compound	symmetry	case	functional	VBM depth below vacuum [eV]
rhombohedral CaMg3VO5 (12-32) surface	R3m, rhombohedral	-	ML-r²SCAN+U	2.1
ZnGa2GeAs4	P-42c	(116) surface	ML-r²SCAN+rVV10	5.1
ThMo2O8	P-3m1	(0001) surface	ML-r²SCAN	9.2
orthorhombic LiAlH4 (0 1 0) surface	Pnc2, orthorhombic	-	ML-r²SCAN	6.4